| Compound | Space group | Case | Theory | Remark | Charge-state transition level (1+/0) referenced to the VBM [eV] |
|---|---|---|---|---|---|
| C15H13FO2 | #1 | carbon vacancy | ML-r²SCAN+rVV10 with HSE06 band edges | further charges may be stable | 0.20 |
| silver gallium selenide | #122 | magnesium substitutional on gallium | ML-r²SCAN with HSE06 band edges | further charges may be stable | 0.01 |
| BaSb2O6 | P-31m | W on Sb's site | ML-hybrid DFT (HSE06) | further charges may be stable | 3.59 |
| Ba2Hf5N8 | #31 | interstitial hafnium | ML-r²SCAN with HSE06 band edges | further charges may be stable | 2.13 |
| SiC | P3m1 | B on C's site | ML-r²SCAN with HSE06 band edges | further charges may be stable | 0.25 |
| NiC2O3 | #63 | oxygen vacancy | ML-hybrid DFT (HSE06) | further charges may be stable | 1.14 |
| Sr3WO6 | R-3 | interstitial H | ML-DD-RSH-CAM | further charges may be stable | 4.78 |
| Sr5Ca6Mg2W3O22 | P-42m | interstitial O | ML-hybrid DFT (HSE06) | further charges may be stable | 1.08 |
| Cu2CdSnTe4 | #121 | aluminum substitutional on tin | ML-hybrid DFT (HSE06) | further charges may be stable | 0.01 |
| GeSe2 | I-42d | Si on Ge's site | ML-r²SCAN+rVV10 with HSE06 band edges | further charges may be stable | 0.01 |
| CaFe2O4-type strontium yttrium oxide | - | oxygen vacancy | ML-hybrid DFT (HSE06) | further charges may be stable | 4.32 |
| BaV2TeO8 | P21/c | Fe on V's site | ML-hybrid DFT (HSE06) | further charges may be stable | 0.47 |
| LiCdGaS3 | Cm | In on Cd's site | ML-hybrid DFT (HSE06) | further charges may be stable | 2.82 |
| RaGeO3 | #19 | cerium substitutional on radium | ML-PBE0 | further charges may be stable | 5.26 |
| silicon phosphide | #36 | selenium substitutional on phosphorus | ML-hybrid DFT (HSE06) | further charges may be stable | 1.58 |
| Al2Sn2O7 | #227 | chlorine substitutional on oxygen | ML-hybrid DFT (HSE06) | further charges may be stable | 3.77 |
| MgZnSe2 | #8 | aluminum substitutional on magnesium | ML-r²SCAN+rVV10 with HSE06 band edges | further charges may be stable | 2.95 |
| BaSbO2Cl | #63 | tellurium substitutional on antimony | ML-hybrid DFT (HSE06) | further charges may be stable | 2.76 |
| calcium lanthanum sulfide | #66 | lanthanum antisite on the sulfur site | ML-r²SCAN with HSE06 band edges | further charges may be stable | 2.05 |
| WS2 | P63/mmc | Nb on W's site | ML-r²SCAN+rVV10 with HSE06 band edges | further charges may be stable | 0.01 |
| NASICON-type NaHf2(AsO4)3 | - | niobium substitutional on hafnium | ML-hybrid DFT (HSE06) | further charges may be stable | 3.82 |
| BaPt2P3 | #14 | interstitial hydrogen | ML-r²SCAN with HSE06 band edges | further charges may be stable | 0.43 |
| Be2C | Fm-3m | Zr on Be's site | ML-r²SCAN with HSE06 band edges | further charges may be stable | 1.85 |
| Sc3GaO6 | R-3 | Sm on Sc's site | ML-r²SCAN with HSE06 band edges | further charges may be stable; 4f levels left out | 0.60 |
| CaSn(BO3)2 | R-3 | B vacancy | ML-r²SCAN with HSE06 band edges | further charges may be stable | 2.60 |
| Li6CaTe4 | #137 | fluorine substitutional on tellurium | ML-r²SCAN with HSE06 band edges | further charges may be stable | 2.34 |
| strontium zinc oxide | #62 | tin substitutional on zinc | ML-r²SCAN with HSE06 band edges | further charges may be stable | 3.08 |
| LuBi16Sc15O48 | #146 | oxygen vacancy | ML-DD-RSH-CAM | further charges may be stable | 3.53 |
| AlBO3 | Cc | interstitial Al | ML-r²SCAN with HSE06 band edges | further charges may be stable | 6.11 |
| potassium oxide | #224 | interstitial hydrogen | ML-hybrid DFT (HSE06) | further charges may be stable | 2.37 |
| GaSiSe | #164 | chlorine substitutional on selenium | ML-DD-RSH-CAM | further charges may be stable | 1.21 |
| magnesium indium selenide | #227 | interstitial selenium | ML-r²SCAN with HSE06 band edges | further charges may be stable | 0.63 |